Surrogate-model predictions

[ML-hybrid DFT (HSE06)] C-type scandium sesquioxide, Fᵢ–Li_Sc complex (remark: shallow levels aren't counted): (−/3−) defect level below the bottom of the conduction band = 3.54 eV
[ML-hybrid DFT (HSE06)] diamond cubic Si (Fd-3m), interstitial Co next to interstitial Co (remark: shallow levels aren't counted): (2+/+) defect level below the bottom of the conduction band = 0.5 eV
[ML-hybrid DFT (HSE06)] alpha-quartz silicon(IV) oxide, Fᵢ–Lu_Si complex (remark: shallow levels aren't counted): (+/0) defect level below the bottom of the conduction band = 7.13 eV
[ML-hybrid DFT (HSE06)] m-hafnium(IV) oxide, Cuᵢ–W_Hf complex (remark: shallow levels aren't counted): (+/0) defect level below the bottom of the conduction band = 1.27 eV